Within ML-r2SCAN+rVV10, amorphous Al–Si–Y–O–N (14.6 at.% Al, 14.2 at.% Si, 10.6 at.% Y, 49.7 at.% O and 10.9 at.% N) (remark: a learned potential made the glass) is found to have a mass density of 3.59 g cm⁻³. amorphous Ge21Se31Te48 was studied in ML-r2SCAN+rVV10 (remark: a learned potential made the glass), where its mass density equals 4.96 g cm⁻³. amorphous Si80Li20 oxide was studied in ML-r2SCAN+rVV10 (remark: a learned potential made the glass), where its mass density equals 2.26 g cm⁻³. amorphous GeSbTeSe (atomic ratio Ge:Sb:Te:Se = 12:9:7:72) was studied in ML-r2SCAN+rVV10 (remark: a learned potential made the glass), where its mass density equals 4.57 g cm⁻³. Within ML-r2SCAN+rVV10, amorphous Mg32.7Si11.5O55.8 (remark: a learned potential made the glass) is found to have a mass density of 2.90 g cm⁻³. amorphous Lu52Hf42Si6 oxide was studied in ML-r2SCAN+rVV10 (remark: a learned potential made the glass), where its mass density equals 8.98 g cm⁻³. amorphous In53Ga19W17Sn11 oxide was studied in ML-r2SCAN+rVV10 (remark: a learned potential made the glass), where its mass density equals 6.63 g cm⁻³. amorphous GeSiTeSe (atomic ratio Ge:Si:Te:Se = 21:11:59:9) was studied in ML-r2SCAN+rVV10 (remark: a learned potential made the glass), where its mass density equals 4.91 g cm⁻³. amorphous Sr19.5P9.6Ti9.2O61.8 was studied in ML-r2SCAN+rVV10 (remark: a learned potential made the glass), where its mass density equals 3.94 g cm⁻³. Within ML-r2SCAN+rVV10, amorphous Si25Sb39As36 (remark: a learned potential made the glass) is found to have a mass density of 4.94 g cm⁻³. amorphous AlTeS (atomic ratio Al:Te:S = 9:23:68) was studied in ML-r2SCAN+rVV10 (remark: a learned potential made the glass), where its mass density equals 3.24 g cm⁻³. amorphous Zr69Nb20In11 oxide was studied in ML-r2SCAN+rVV10 (remark: a learned potential made the glass), where its mass density equals 5.50 g cm⁻³. Within ML-r²SCAN, ZrNbWSi glass (atomic ratio Zr:Nb:W:Si = 37:32:11:20) (remark: a learned potential made the glass) is found to have a mass density of 7.81 g cm⁻³. amorphous SiTeS (atomic ratio Si:Te:S = 29:44:27) was studied in ML-r2SCAN+rVV10 (remark: a learned potential made the glass), where its mass density equals 3.60 g cm⁻³. amorphous Al–La–Ba–O–N (22.2 at.% Al, 17.8 at.% La, 4.4 at.% Ba, 37.8 at.% O and 17.8 at.% N) was studied in ML-r2SCAN+rVV10 (remark: a learned potential made the glass), where its mass density equals 4.94 g cm⁻³. Within ML-r2SCAN+rVV10, amorphous Hf14.1Al10.4Ta9.1O66.4 (remark: a learned potential made the glass) is found to have a mass density of 7.50 g cm⁻³.